{"compound": "BiReO5", "space_group": "P212121", "system": "at 300 K", "method": "ML-DFT-r2SCAN", "phonon thermal conductivity of the isotopically pure crystal [W m-1 K-1]": 0.82}
{"compound": "Nb2 O6 Ta1", "space_group": "P3̄, no. 147", "system": "at T = 300 K", "method": "ML-DFT-r2SCAN", "phonon thermal conductivity of the isotopically pure crystal [W m-1 K-1]": 8.4}